Surrogate-model predictions

1. o-HfO2 [Pca21], Te on O's site next to interstitial Co: ML-predicted HSE06 (remark: shallow levels aren't counted) transition level for 0/-1 relative to the VBM 4.87 eV
2. beta-Ga2O3, Y substituting for Ga immediately neighbouring a single C interstitial: ML-HSE06 binding energy (positive if they attract) (Y_Ga(0) + C_i(0) → Y_Ga–C_i(0)) 0.29 eV
3. 4H-SiC [P63mc], one Ag atom in place of a host Si atom adjacent to Ga on the Si sublattice: ML-predicted HSE06 binding energy of the -3 complex -0.72 eV
4. monoclinic ZrO2, nearest-neighbour configuration of Re occupying one Zr site and a vacant Zr site: estimated HSE06 pair binding energy (Re_Zr(+2) + v_Zr(-4) → Re_Zr–v_Zr(-2)) 2.16 eV
5. wurtzite AlN [P63mc], strontium substituting for aluminum next to a vacant nitrogen site: surrogate HSE06 pair binding energy for a Fermi level at mid-gap 2.16 eV
6. α-Al2O3, single Al vacancy immediately neighbouring a single Mn atom replacing Al: ML-HSE06 (remark: shallow levels aren't counted) +1/0 level, VBM-referenced 1.04 eV
7. wurtzite GaN [P63mc], complex of barium on the gallium site and an extra, interstitial beryllium atom: surrogate HSE06 complex binding energy for total charge +1 1.61 eV
8. rhombohedral perovskite LaAlO3, Cr_i interstitial beside a beryllium atom occupying an aluminum site: ML-predicted HSE06 (remark: shallow levels aren't counted) +1/0 level relative to the VBM 3.03 eV
9. InGaZnO4 [P2/m], scandium replacing a zinc atom beside a fluorine atom occupying an oxygen site, an ordered alloy: surrogate HSE06 binding energy associated with F_O(+1) + Sc_Zn(+1) → F_O–Sc_Zn(+2) -0.34 eV
10. diamond cubic Si [Fd-3m], palladium at a silicon site next to palladium in place of one silicon atom: estimated HSE06 binding energy of the pair in charge state -2 1.04 eV
11. Si3N4 [P63/m], migration of interstitial Pt, β-phase, charge +1: ML-estimated HSE06 migration barrier 0.53 eV